Surrogate-model predictions (not first-principles results):

According to ML-r2SCAN+rVV10, cubic YSb (100)/cubic FeNi₃ (111) (remark: this method failed a lab check) has an interfacial work of separation of 2.27 J/m².
At the ML-r2SCAN+rVV10 with HSE06 band edges level, a rhombohedral Ni₃Se₂ (011̄2) contact to α-Zn₂SiO₄ (112̄0) (remark: this method failed a lab check) shows a Schottky barrier Φn of 1.81 eV.